crystal & theory & interface energy [J/m²] \\
\hline
Hf5Si3/Si(001) Schottky junction, with interfacial Pd & ML-r²SCAN & 0.69 \\